Estimates from a network trained on simulations for known or invented materials (not simulated directly)

CsLaP2Se6 (P21/c), (100) surface by ML-r2SCAN+rVV10 -> ionisation energy 5.21 eV
Rb3TaO4 (Pnma), (100) surface by ML-DFT-r2SCAN -> ionisation energy 4.41 eV
Fe3VSe4 (P-4, no. 81), (110) facet by ML-r2SCAN+rVV10 -> ionisation energy 5.02 eV
MnMoF6 (P2/c, no. 13), (110) facet by ML-r2SCAN+U -> ionisation energy 6.79 eV
ErMoO4F (P21/c), (10-2) surface by ML-DFT-r2SCAN (remark: 4f levels left out) -> ionisation energy 8.15 eV
Fe2Sc2Te3Se2Br2 (P-1), (011) surface by ML-DFT-r2SCAN -> ionisation energy 5.69 eV
Al2GeO5 (I41/amd, no. 141), (001) facet by ML-DFT-r2SCAN -> ionisation energy 7.55 eV
Rb4Mg3H10 (Cmce), (131) surface by ML-DFT-r2SCAN -> ionisation energy 4.41 eV